UPb2SeO8 in P21/c, at 300 K / ML-DFT-r2SCAN / median lifetime (heat carriers) 8.1 ps